compound & space group & system & method & remark & result \\
\hline
Se$_{8}$Sr$_{6}$Zr & Fm$\bar{3}$m & antisite Zr on the Sr sublattice, in the growth that favours it most & ML-r2SCAN+rVV10 with HSE06 band edges & further charges may be stable & E$_{form}$ (E$_{F}$ at midgap) -0.51 eV \\
B2O3 & Pna21 & Be on B's site, in the growth that favours it most & ML-r2SCAN with HSE06 band edges & further charges may be stable & E$_{form}$ (E$_{F}$ at midgap) -1.04 eV \\
AsBaLi$_{2}$PSr & P3m1 & antisite P on the Sr sublattice, in the growth that favours it most & ML-r2SCAN with HSE06 band edges & further charges may be stable & E$_{form}$ (E$_{F}$ at midgap) 2.51 eV \\
TiSn3O8 & Immm & interstitial Si & an ML model of the study of a defect (r2SCAN, against HSE06's band edges, with one trapped carrier's self-interaction removed) & further charges may be stable & ΔH$_{f}$ of the defect at E$_{F}$ = E$_{VBM}$ + E$_{g}$/2 in its most favorable growth limit 0.07 eV \\
Mg3AsBr3 & No. 221 & missing Br atom, in the growth that favours it most & ML-r2SCAN+rVV10 with HSE06 band edges & further charges may be stable & E$_{form}$ (E$_{F}$ at midgap) 0.65 eV \\
MoSeS (molybdenum sulfide selenide) & P$\bar{6}$m2 & Sc-on-Mo substitution, in the growth that favours it most & ML-r2SCAN+rVV10 with HSE06 band edges & further charges may be stable & E$_{form}$ (E$_{F}$ at midgap) 1.76 eV \\
InO$_{6}$Sr$_{2}$Ta & C2/m & interstitial H, in the growth that favours it most & ML-r2SCAN with HSE06 band edges & further charges may be stable & E$_{form}$ (E$_{F}$ at midgap) 1.06 eV \\
Al$_{2}$Cu$_{2}$STe$_{3}$ & C2 & interstitial Co, in the growth that favours it most & ML-r2SCAN+rVV10 with HSE06 band edges & further charges may be stable & E$_{form}$ (E$_{F}$ at midgap) 2.05 eV \\
SrCu2O2 & I41/amd & V on Sr's site, in the growth that favours it most & ML-r2SCAN with HSE06 band edges & further charges may be stable & E$_{form}$ (E$_{F}$ at midgap) 3.33 eV \\
GaSb (gallium antimonide) & F$\bar{4}$3m & Mg-on-Ga substitution, in the growth that favours it most & ML-r2SCAN+rVV10 with HSE06 band edges & further charges may be stable & E$_{form}$ (E$_{F}$ at midgap) 0.31 eV \\
ZnBeCr4S8 & F-43m & Be vacancy, in the growth that favours it most & ML-r2SCAN with HSE06 band edges & further charges may be stable & E$_{form}$ (E$_{F}$ at midgap) 0.91 eV \\
ErNaSe$_{2}$ & R$\bar{3}$m & antisite Er on the Na sublattice, in the growth that favours it most & ML-r2SCAN with HSE06 band edges & further charges may be stable & E$_{form}$ (E$_{F}$ at midgap) -1.56 eV \\